Rough figures, taken from calculations and perturbed at random

Calculations on F on C's site next to N on C's site in 4H-SiC with approximate HSE06 yield a binding energy (positive if they attract) (between neutral defects) of 1.18 eV.